a crystalline HfTiC2 gate on a-HfSiO4 was studied in ML-r2SCAN (remark: a learned potential made the glass), where its unrelaxed work of separation equals 1.21 J/m2.

a crystalline Cu3YN4 gate on a-Al2O3 was studied in ML-r2SCAN (remark: a learned potential made the glass), where its unrelaxed work of separation equals 1.55 J/m2.

Within ML-r2SCAN, crystalline HfTaC2 on amorphous HfO2 (remark: a learned potential made the glass) is found to have an unrelaxed work of separation of 2.04 J/m2.

Within ML-r2SCAN, an AuIr gate on a-SiO2 (remark: a learned potential made the glass) is found to have an unrelaxed work of separation of 0.10 J/m2.